Estimated by a model fitted to DFT

Mn₅Ge₃ (101̄0)/Ru (101̄1) stack / ML-predicted r2SCAN+rVV10 / W_sep 4.08 J m-2
cubic TaN (100)/Bi₃Se₄ (0001) stack / ML-predicted r2SCAN+rVV10 / W_sep 1.77 J m-2